A fitted model's guesses.

- CsLi2MnBr6 (space group P-1): ML-hybrid DFT (HSE06) predicted Eg^dir 1.34 eV
- MgCd3Te8 (space group R-3): ML-r²SCAN+rVV10 predicted Eg^dir 1.04 eV
- KCuAl2S4 (space group P21): ML-hybrid DFT (HSE06) predicted Eg^dir 3.73 eV
- RbLiSnP2 (space group C2/m): ML-r²SCAN+rVV10 predicted Eg^dir 0.83 eV
- Rb3KNp2Se6 (space group C2/m): ML-r²SCAN+rVV10 predicted Eg^dir 1.12 eV
- Cs2Rb4Ca3Yb3Bi2P4 (space group P-1): ML-r²SCAN+rVV10 predicted Eg^dir 0.20 eV
- C6H14V4O6Cu (space group P-1): ML-r²SCAN+rVV10 predicted Eg^dir 1.30 eV
- Sr2CaMg2Ti2Nb2O14 (space group P-1): ML-DFT (r2SCAN) predicted Eg^dir 3.06 eV
- Na4WSe4S (space group P21/c): ML-r²SCAN+rVV10 predicted Eg^dir 1.39 eV
- K2ZnNiF6 (space group Fm-3m): ML-hybrid DFT (HSE06) predicted Eg^dir 6.27 eV
- Co4Nb2O9 (space group Cc): ML-hybrid DFT (HSE06) predicted Eg^dir 3.39 eV
- AgZnVO4 (space group I-4): ML-hybrid DFT (HSE06) predicted Eg^dir 3.95 eV
- CdScO(SbO4) (space group C2/c): ML-DFT (r2SCAN) predicted Eg^dir 2.48 eV
- BaZn2PdO5 (space group P4/mbm): ML-HSEsol predicted Eg^dir 2.00 eV
- Cs6Si43H6 (space group R32): ML-hybrid DFT (HSE06) predicted Eg^dir 1.20 eV
- orthorhombic rubidium molybdate (space group Pnma): ML-r²SCAN+rVV10 predicted Eg^dir 5.09 eV